ML-r²SCAN gives rhombohedral LiAsF6 in R-3 an electronic dipole polarizability of 5.33 Å³ per formula unit.
ML-r2SCAN+rVV10 gives orthorhombic WONF in Pnma an estimated electronic band gap Eg with SOC included of 1.85 eV.